compound & theory & remark & static dielectric constant ε$_0$ \\
\hline
amorphous B51Si49 oxynitride with 65% N & ML-r2SCAN & a learned potential made the glass & 5.73 \\
amorphous Zr94B6 oxide & ML-r2SCAN & a learned potential made the glass & 23.3 \\